Machine-learning estimates, not calculations

1. 3C-SiC, -1 state of Cr substituting Si and migrating via a Si vacancy: ML-HSE06 long-range migration barrier 4.57 eV
2. polar orthorhombic HfO2, W replacing a Hf atom paired with Zr at a Hf site: ML-HSE06 (remark: shallow levels aren't counted) position of the 0/-1 level above the VBM 4.83 eV
3. monoclinic ZrO2 in P21/c, Co at an interstitial site and the Mn_i defect on neighbouring sites: estimated HSE06 (remark: shallow levels aren't counted) +5/+4 level, VBM-referenced 1.46 eV